## PbY4S2 (space group Cmcm, #63), (023)-oriented surface
ML-r²SCAN+rVV10 results
WF: 3.2 eV

## TaHfBGe (space group P2_1/m, #11), (100)-oriented surface
ML-DFT-r2SCAN results
WF: 4.7 eV

## Sn3Fe3Ga6YSr2 (space group R3m, #160), (10-11)-oriented surface
ML-DFT-r2SCAN results
WF: 3.8 eV

## Pt2IrMo (space group Pmm2, #25), (001)-oriented surface
ML-DFT-r2SCAN results
WF: 5.4 eV

## Y3TiMn4Pt16 (space group P2/m), (111) surface
ML-DFT-r2SCAN results
WF: 4.4 eV

## CdIn2Sb (space group Fm-3m, #225), (311)-oriented surface
ML-r²SCAN+rVV10 results
WF: 4.2 eV

## AlCo2B2 (space group I4_1/amd, #141), (100)-oriented surface
ML-DFT-r2SCAN results
WF: 4.8 eV

## PtKO3 (space group Pm-3m, #221), (210)-oriented surface
ML-r²SCAN+rVV10 results
WF: 5.2 eV